# ML estimates for possibly hypothetical materials (not calculations)

1. C6H6CoNO3V in P-1: ML-r²SCAN+rVV10 first-order pressure coefficient of the electronic gap -16 meV/GPa
2. cubic KBr(100) deposited on rhombohedral SrCN2(01-12): ML-r²SCAN+rVV10 shortest distance across the interface 2.87 angstrom